Formula & Symmetry & Case & Method & Remark & Result \\
\hline
glassy Si:H (55 at.% Si and 45 at.% H, 2.134 g/cm3) & - & - & ML-DFT-r2SCAN & a learned potential made the glass & static dielectric constant 11.9 \\
K2Nd4ZrTiO12 & P-3 & - & ML-r2SCAN and HSE06 & - & electronic permittivity 3.64 \\
Ta$_4$Ti$_7$AlCo & I4/mmm, no. 139 & - & ML-DFT-r2SCAN & - & shear modulus 52 GPa \\
LiGa(100) (Fd-3m)/YN$_4$(101) (P4$_1$2$_1$2) contact & - & - & ML-r2SCAN+rVV10 with HSE06 band edges & this method failed a lab check & electron barrier 0.76 eV \\
glassy Al–Si–Sc–O–N (32.2 at.% Al, 7.1 at.% Si, 4.9 at.% Sc, 27.9 at.% O and 27.9 at.% N) & - & - & ML-DFT-r2SCAN & a learned potential made the glass & static dielectric constant 10.5 \\
Lu$_2$ScS$_2$ & Immm, no. 71 & - & ML-DFT-r2SCAN & - & formation energy -1.68 eV/atom \\
RbVCl3 & P63/mmc & - & ML-r2SCAN+U+rVV10 and HSE06 & - & static dielectric constant 6.7 \\
amorphous Si0.6Nb0.4O1.6N0.4 on monolayer MoS2 & - & - & ML-r2SCAN with hybrid band edges & a learned potential made the glass; this method failed a lab check & electron barrier 0.96 eV \\
Sc5NSe5 & C2/m & - & ML-DFT (LDA) & - & predicted band gap 0.00 eV \\
Sb & R-3m & dilute In solute & ML-r2SCAN+rVV10 & - & heat of solution from its element 0.12 eV \\
Pd$_3$Al$_3$Zn$_2$ & Pmmm, no. 47 & - & ML-DFT-r2SCAN & - & plasma frequency 6.88 eV \\
amorphous Al64Si20Mg16 oxide & - & - & ML-DFT-r2SCAN & a learned potential made the glass & static dielectric constant 7.7 \\
Hf$_2$ZrN$_2$ & R-3m, no. 166 & - & ML-PBEsol + SOC & - & resistivity at 300 K 32.7 μΩ cm \\
Sc$_2$CS & P6$_3$/mmc, no. 194 & - & ML-DFT-r2SCAN & - & resistivity at 300 K 43.1 μΩ cm \\
NbFe$_2$Rh$_3$ & C2/m, no. 12 & - & ML-DFT-r2SCAN & - & formation energy -0.27 eV/atom \\
Li$_2$O$_2$ & C2/m, no. 12 & interstitial H (H$_{\mathrm{i}}$) & ML-DFT-HSE06 & further charges may be stable & transition level above valence band (0/-1) 1.70 eV \\